Estimates, from a fitted model

# ML-estimated mean atomic volume [Å³ per atom]; ML-estimated Young's modulus E [gigapascals]; ML-estimated enthalpy of formation ΔH_f [eV per atom]
K3B6BrSe10: 25 28 -0.61
Ca3Mg0.3Co1.7Br2O4: 16.1 90 -2.5
Fe2SbAsO8: 12.2 130 -1.6
Sr2PrAl20: 19.7 100 -0.20
SrPdOF: 15.0 110 -2.4
Pt2OH5: 9.0 50 -0.26
SrLa2In2S7: 24 74 -1.8
K3MoC3N3O4 (P2/c): 17.1 30 -1.1